- Ir3Re (space group P63/mmc, no. 194): ML-DFT (r2SCAN) unscreened plasma energy of free electrons 5.88 eV
- Pu2ClF6 (space group Immm, no. 71): ML-r2SCAN+U unscreened plasma energy of free electrons 0.93 eV
- InBiS4 (space group P2/m, no. 10): ML-r2SCAN+rVV10 unscreened plasma energy of free electrons 1.17 eV
- Mg2ZrZn6 (space group Cm): ML-DFT (r2SCAN) unscreened plasma energy of free electrons 4.27 eV
- La8NTe4S3 (space group R-3m): ML-DFT (r2SCAN) unscreened plasma energy of free electrons 1.95 eV
- Zn2OsRu9 (space group P4/mmm, no. 123): ML-DFT (r2SCAN) unscreened plasma energy of free electrons 4.78 eV
- Zn2Mg6Na (space group P4/mmm, no. 123): ML-DFT (r2SCAN) unscreened plasma energy of free electrons 6.95 eV
- MgZr3Ti3Zn6Pt12Au3 (space group Pm): ML-DFT (r2SCAN) unscreened plasma energy of free electrons 3.07 eV